Neither calculated nor measured, every value below is a machine-learned model's estimate of what the named method would find. Some random noise has been added.

We report the ML-HSE06 E_bind (neutral defects, > 0 is attractive) for the ruthenium–chromium complex (Ru_Si–Cr_i) in diamond cubic Si (Fd-3m) as 1.4 eV.
The ML-HSE06 result for the association energy (positive means attraction) for neutral defects of a complex of niobium replacing silicon and iron replacing germanium (Nb$_{\mathrm{Si}}$–Fe$_{\mathrm{Ge}}$) in zinc-blende Si$_{0.5}$Ge$_{0.5}$ (an ordered alloy) is 2.6 eV.
ML-HSE06 | F on Ge's site next to Pt on Ge's site in zinc-blende SiGe (F-43m, an ordered alloy) | E_b (energy released on pairing) for neutral defects | about 1.3 eV
For a system consisting of a cluster of one Zn and three Sn substituted next to a vacancy in elemental silicon, the ML-HSE06 vacancy-dopant cluster binding energy (amount by which the neutral cluster lies below all its isolated neutral parts) is 4.1 eV.
With exchange and correlation described by ML-HSE06, the binding energy (neutral pair from neutral constituents, isolated defects minus complex) for the Be(Si)–Co(i) pair in zinc-blende SiGe (F-43m, alloy with ordered site occupancy) is about 1.7 eV.
Result for a substitutional rhenium dopant complexed with a sulfur interstitial in α-Ge, ML-HSE06 level, pairing energy (neutral defects, isolated defects minus complex): 1.18 eV.
ML-HSE06 puts the E$_{bind}$ (neutral defects, positive means attraction) for a pair made of F on a lattice site and S on a lattice site (FSi–SSi) in diamond cubic Si at about 2.5 eV.
We consider N_i–Se_Ge in α-Ge, for which the ML-HSE06 E_bind (neutral defects, energy released on pairing) is 1.3 eV.
For reference, the ML-HSE06 E_bind (isolated defects minus complex) for neutral pair from neutral constituents for a S interstitial defect next to Pd at the Ge position in zincblende Si₀.₅Ge₀.₅ (chemically ordered alloy) is 0.9 eV.
